Properties predicted by machine learning for real and hypothetical materials (not calculations)

Calculations on ZrPt2 (Pmma) with ML-r²SCAN yield a G-modulus of 57 GPa.